Estimates for ideal, clean interfaces

Formula & Theory & Remark & Ideal work of separation [J/m²] \\
\hline
hafnium carbide (100) on top of ZrRu(111) & surrogate r2SCAN+rVV10 & - & 3.2 \\
nickel arsenide (10-11) on top of hafnium triselenide (101) & surrogate r2SCAN+rVV10 & this method failed a lab check: work of separation & 1.22 \\
IrGe4(10-11) on top of strontium pyrotantalate (010) & surrogate r2SCAN+rVV10 & this method failed a lab check: work of separation & 0.54 \\
P63/mmc Pr(0001) on P63/mmc Ti2AlC(0001) & surrogate r2SCAN+rVV10 & - & 2.71 \\
P-6m2 NbN(10-10) on P63/mmc InGaO3(0001) & surrogate r2SCAN+rVV10 & this method failed a lab check: work of separation & 0.97 \\
niobium phosphide (001) on top of trivanadium silicide (100) & surrogate r2SCAN+rVV10 & - & 5.24 \\
palladium(111)/C-terminated antiperovskite-type Ti3AlC(111) interface & surrogate r2SCAN+rVV10 & this method has passed no lab check, and failed one on pairs that react & 4.45 \\
vanadium(110)/Nb-terminated 211 MAX-type Nb2AlC(0001) interface & surrogate r2SCAN+rVV10 & this method has passed no lab check, and failed one on pairs that react & 5.3 \\
Nb4N5(001) on top of actinium oxybromide (001) & surrogate r2SCAN+rVV10 & this method failed a lab check: work of separation & 0.39 \\
yttrium tetraboride (100) on top of NbIr3(110) & surrogate r2SCAN+rVV10 & - & 4.36 \\
YNi2(110) on top of cuprous chromite (1-102) & surrogate r2SCAN+rVV10 & this method failed a lab check: work of separation & 2.17 \\
titanium aluminide (110) on top of RbHoSe2(10-11) & surrogate r2SCAN+rVV10 & this method failed a lab check: work of separation & 0.86 \\
monoclinic hafnium oxide (11-1) on top of AgCd2GaS4(100) & surrogate r2SCAN+rVV10 & - & 0.88 \\
Pt2Ge(10-11) on top of barium selenide (100) & surrogate r2SCAN+rVV10 & this method failed a lab check: work of separation & 1.18 \\
SrNbO3(010) on top of Co2FeSi(110) & surrogate r2SCAN+rVV10 & - & 2.6 \\
vanadium dihydride (111) on top of Cu2MgSiS4(110) & surrogate r2SCAN+rVV10 & this method failed a lab check: work of separation & 0.41 \\
I4/mcm Mo5Si3(101) on P-6m2 ZrTe(10-11) & surrogate r2SCAN+rVV10 & - & 2.94 \\
NbIr3(100) on top of PtSb(10-10) & surrogate r2SCAN+rVV10 & - & 3.14 \\
copper antimony disulfide (100) on top of dysprosium oxytelluride (102) & surrogate r2SCAN+rVV10 & - & 0.83 \\
Nb3Pt(111) on top of iron rhodium (100) & surrogate r2SCAN+rVV10 & - & 4.33 \\
manganese bismuth (10-10) on top of LaPd3(111) & surrogate r2SCAN+rVV10 & - & 1.64 \\
calcium titanate (100) on top of gold(III) oxide (010) & surrogate r2SCAN+rVV10 & - & 2.18 \\
aluminum phosphide (110) on top of ditellurium pentoxide (001) & surrogate r2SCAN+rVV10 & - & 1.72 \\
hexagonal yttrium disilicide (10-10) on top of molybdenum(100) & surrogate r2SCAN+rVV10 & - & 4.53 \\